These calculated values have been blurred a little, so none is exact

When Ge on Al's site next to a vacancy of O in α-Al2O3 (space group R-3c) is calculated with approximate HSE06 (remark: Ge_Al–v_O can rearrange into a lower defect), the transition level above valence band (0/-1) is 6.01 eV.
When an arsenic-on-silicon substitution next to a fluorine-on-carbon substitution in 4H-SiC is calculated with approximate HSE06, the binding energy (positive if they attract) (Fermi level at the conduction band's bottom) is 2.69 eV.
When a magnesium-on-zinc substitution next to a silicon-on-zinc substitution in zincite (ZnO) is calculated with approximate HSE06, the binding energy (positive if they attract) (Mg_Zn(0) + Si_Zn(+2) → Mg_Zn–Si_Zn(+2)) is -0.26 eV.
When a single vacancy next to an interstitial fluorine atom in c-Si is calculated with approximate HSE06, the transition level above valence band (0/-1) is 0.87 eV.